Approximate values from a learned model for real and hypothetical materials.

[ML-r2SCAN+U] GaGe(AsO4)2 (C2/m, No. 12): effective mass of holes = 2.3 m_e
[ML-r2SCAN meta-GGA] Mg2Al7 (100) surface (C2/m, No. 12): workfunction = 4.0 eV
[ML-r2SCAN+rVV10] Lu3AlS6 (Ia-3, No. 206): modulus of rigidity = 34 GPa
[ML-r2SCAN meta-GGA] YSiTaOx glass (Y:Si:Ta = 53:34:13) (remark: a learned potential made the glass): estimated band gap E_g including band-tail states = 4.3 eV
[ML-RPBE] Rh2NbGa (001) surface (I4/mmm, No. 139): DFT-RPBE adsorption energy E_ads of C = 2.0 eV
[ML-r2SCAN+rVV10] cubic TiN(100)/orthorhombic P2O5(100) interface (remark: this method failed a lab check): work of separation (WoS) = 0.4 J/m^2
[ML-r2SCAN meta-GGA] Tb2Zr2O7 (Fd-3m): B_0 = 181 GPa
[ML-r2SCAN+rVV10] LaGaZrOx glass (La:Ga:Zr = 51:26:23) (remark: a learned potential made the glass): elastic modulus (E) = 94 GPa